Predictions of a model fitted to DFT for real and hypothetical materials (not simulated directly)

When the Li_Cd defect in orthorhombic CdBe2Se3 (No. 43) is calculated with an ML model of the study of a defect (r²SCAN, against HSE06's band edges, with one trapped carrier's self-interaction removed) (remark: further charges may be stable), the defect formation energy (DFE) with EF at the center of the band gap, under defect-favoring growth conditions is -0.53 eV. When Al on Mg's site in HgMgTeSe (R3m) (in the growth that favours it most) is calculated with ML-r²SCAN+rVV10 with HSE06 band edges (remark: further charges may be stable), the formation energy for EF in the middle of the band gap is 0.14 eV. When the Al_Sn defect in monoclinic B4SnO8 (No. 12) (in the growth that favours it most) is calculated with ML-r²SCAN with HSE06 band edges (remark: further charges may be stable), the formation energy for EF in the middle of the band gap is 0.23 eV. We ran ML-r2SCAN on Au at infinite dilution in cubic Ni (No. 229) and found that its solution enthalpy referenced to the pure solute element is 0.92 eV. When the V_Al defect in cubic Al2In3Ga3P8 (No. 215) (in the growth that favours it most) is calculated with ML-r²SCAN with HSE06 band edges (remark: further charges may be stable), the formation energy for EF in the middle of the band gap is 3.00 eV. We ran ML-r²SCAN+rVV10 on the PdBi2–1L GeSe interface and found that its energy per unit area to separate the interface into unrelaxed slabs is 0.45 J/m2. When Fe in Ag at 600 K is calculated with ML-r2SCAN, the segregation free energy at grain boundaries (ΔF_seg) is -0.10 eV. We ran an ML model of the study of adsorption in HSE06+D4 (starting from r²SCAN's structures) on a (100)-oriented surface of cubic SrIrO3 (No. 221) and found that its HSE06+D4 adsorption energy of oxygen is 1.46 eV.